Estimates, from a fitted model

# ML-estimated Debye temperature [K]; ML-estimated formation energy [eV/atom]; ML-estimated melting point [K]; ML-estimated total thermal conductivity [W/(m K)]
CrCoO is 480, -1.10, 1700, 7.0
BMo₂Pt₃ is 330, -0.35, 1800, 21.2
PrP4Rh4 is 380, -0.96, 1700, 12.1
ScAl₃O₆ is 840, -3.58, 2200, 9.3
Tm₂Hf₂O₇ is 460, -3.85, 2600, 1.81
Ce0.99Sm0.01Ir3 is 150, -0.62, 2000, 9.8
Ga₀.₉₇N₀.₀₃ is 280, -0.03, 420, 29.2
SrFe₂Zr₂ is 250, -0.03, 1300, 5.6
Zr₂NbC₃ is 720, -0.98, 3400, 26.5
Ta0.5Y0.5 is 220, 0.05, 2000, 19.8
Ca₂SmSi₂S is 370, -1.20, 1700, 4.32
LaV₄Se₈ is 280, -1.13, 1500, 1.30
HgNi₅ is 330, 0.03, 1400, 55
CaZnRh is 280, -0.47, 1200, 33.1
Ba0.85Ir3.4As0.6Sb12 is 250, -0.40, 1400, 1.89
Ba₀.₈₅Ir₄As₁₁.₉Si₀.₁ is 300, -0.53, 1600, 4.18
Co₂H₄O is 540, -0.37, 730, 11.2
LaAl₄Si₂Ru is 420, -0.59, 1600, 16.6
Hf₃GaSiC is 390, -0.84, 2300, 18.5
SiPt₃ is 250, -0.59, 1600, 5.4
Mn₃PbSi is 300, -0.11, 1200, 6.3
Ti₆Cd₃In₂O₁₈ is 470, -2.65, 1600, 2.17
W₀.₉₉Mo₀.₀₁C₂ is 750, -0.10, 3000, 100
Ge₂Mn₃Te₆ is 160, -0.34, 960, 1.60